{"compound": "Be8S3Se6Te3Zn4", "space_group": "P2_1", "method": "ML-r²SCAN+rVV10 and r²SCAN", "k²_max (thickness-shear mode) [%]": 0.3}
{"compound": "AgCu2SbTe4", "space_group": "I-42m", "method": "ML-r²SCAN", "energy width ΔE of the hyperbolic window [eV]": 0.000}
{"compound": "Nb2O5(100) contacted by Au(110)", "method": "ML-r²SCAN+rVV10 with HSE06 band edges", "remark": "this method failed a lab check", "p-type Schottky barrier height [eV]": 3.86}
{"compound": "InAlS2", "space_group": "Pmn21", "method": "ML-r²SCAN", "predicted Eg^dir [eV]": 1.65}
{"compound": "Al31ReC48", "space_group": "Cm", "method": "ML-r²SCAN", "μ_0M_s [T]": 0.011}
{"compound": "BaCaPd2", "space_group": "Pmc2_1", "method": "ML-r²SCAN", "resistivity × MFP, worst axis [×10⁻¹⁶ Ω m²]": 116}
{"compound": "Ba3CaF8", "space_group": "I4/mmm", "system": "T = 300 K", "method": "ML-r²SCAN", "50% thermal conductivity accumulation frequency [cm-1]": 43.1}
{"compound": "Ti2AgZn3", "space_group": "P4/mmm", "method": "ML-r²SCAN", "volumetric mass density [g/cm³]": 7.16}